Surrogate-model predictions

{"compound": "bulk 2H-MoS2", "system": "interstitial S directly beside one O atom in an interstitial position", "method": "ML-HSE06", "binding energy evaluated at the valence band's top [eV]": 0.51}
{"compound": "α-Al2O3", "system": "nearest-neighbor pair of interstitial oxygen and an extra, interstitial copper atom", "method": "ML-estimated HSE06", "binding energy of the complex formed via Cu_i(+1) + O_i(0) → Cu_i–O_i(+1) [eV]": 0.6}